Predictions of a model fitted to DFT for possibly hypothetical materials

## a-BHfO<sub>x</sub> (B:Hf = 96:4)
ML-r2SCAN+rVV10 results
remark: a learned potential made the glass
formation energy: -2.62 eV/atom

## cubic AgCl(110)/trigonal Si<sub>3</sub>N<sub>4</sub>(10-10) interface
ML-r2SCAN+rVV10 results
remark: this method failed a lab check
work of separation: 1.62 J/m2